# Properties predicted by machine learning (not calculations)

[ML-r2SCAN+rVV10] monolayer GaS on Al(110): rigid work of separation = 0.32 J m⁻²